Learned estimates of DFT results (not first-principles results)

| Crystal | Symmetry | Theory | K [GPa] |
|---|---|---|---|
| Co7Ga2Y3 | No. 166 | ML-r²SCAN | 119 |
| Tl3NbS4 | I-43m | ML-r2SCAN+rVV10 | 29 |
| CaSc9Sr4 | No. 166 | ML-r²SCAN | 29 |
| FeIrS3 | No. 12 | ML-r2SCAN+rVV10 | 71 |
| Co2GeIn2Y3Zr | No. 38 | ML-r²SCAN | 85 |
| BaO8Sb3 | No. 71 | ML-r2SCAN+U | 119 |
| YTa4Co5 | P-3m1 | ML-r²SCAN | 168 |
| GdNRh3 | No. 221 | ML-r²SCAN | 211 |
| Sr2ZrTaO6 | P21/c | ML-r²SCAN | 171 |
| AcMg16PtSc3 | No. 38 | ML-r²SCAN | 45 |
| CrNdO3 | No. 62 | ML-r2SCAN+U | 194 |
| F7LaNi | No. 66 | ML-r²SCAN | 51 |